# Machine-learning estimates

P6/mmm YSi2(10-11) on Pnma LaInO3(100) was studied in ML-r2SCAN+rVV10 with HSE06 band edges (remark: this method failed a lab check), where its n-type Schottky barrier height equals 0.94 eV.
Within ML-r²SCAN, a neutral Sc vacancy in Sc4IrGe3 (space group Pmm2) (Sc-rich) is found to have a formation energy E_f of 2.87 eV.
Within ML-r2SCAN with HSE06 band edges, nitrogen on the sulfur site (NS) in Mg₂ZnSeS₂ (space group Cmc2₁) (remark: further charges may be stable) is found to have an E(0/-1) - E_VBM of 0.93 eV.
a Zn (0001) contact to monolayer SnS₂ was studied in ML-r2SCAN+rVV10, where its ideal work of separation (unrelaxed) equals 0.52 J m-2.
CaTm₂Ru₂ (space group I4/mmm) was studied in ML-r²SCAN (remark: 4f levels left out), where its estimated band gap Eg equals 0.00 eV.
Within ML-r2SCAN+rVV10, amorphous Zr₀.₈₁Si₀.₁Al₀.₀₉O₁.₉₅₅ (remark: a learned potential made the glass) is found to have a mass density (ρ) of 5.04 g cm⁻³.
A (001) slab of Ba₂MgZnO₄ (space group Pban) (from the bulk band edges) was studied in ML-r2SCAN+U, where its ionisation energy equals 4.72 eV.
A (105) slab of PdAu₆Zn (space group I4/mmm) was studied in an ML model of the study of adsorption in HSE06 (starting from r2SCAN+rVV10's structures), where its energy of adsorption of CO from the Heyd–Scuseria–Ernzerhof (HSE06) functional equals -0.82 eV.
Within ML-r2SCAN+rVV10, LaInO₃ (001) on a cubic CdSe (110) substrate (remark: this method failed a lab check) is found to have a separation work of 0.98 J m-2.
Ru with Ta in solid solution (650 K) was studied in ML-r²SCAN, where its free energy of grain boundary segregation equals -0.26 eV.
Within ML-r²SCAN, Ru2NiRh5 (space group Pbam) is found to have an estimated band gap Eg of 0.00 eV.
Cadmium on the silver site (CdAg) in Rb₂Ag₄S₃ (space group C2/m) was studied in ML-HSE06 (remark: further charges may be stable), where its E(+1/0) - E_VBM equals 0.88 eV.
Within ML-r²SCAN, a neutral praseodymium vacancy defect (VPr) in PrCr₄Al₈ (space group I4/mmm) (Pr-rich conditions) is found to have a formation energy E_f of 3.53 eV.
GeTaWS₇ (space group Pmc2₁) was studied in ML-r2SCAN+rVV10, where its heat of formation equals -0.71 eV per atom.
Na6GeO4(SO4) (space group R3m) (at 300 K) was studied in ML-r²SCAN, where its isotopically pure κph equals 1.53 W/m·K.
Within ML-r2SCAN+rVV10, BaB₂S₄ (space group Cc) is found to have an isotropic average of the lattice thermal conductivity tensor at room temperature without isotopic disorder (phonon Boltzmann equation, r2SCAN meta-GGA) of 1.55 W/m·K.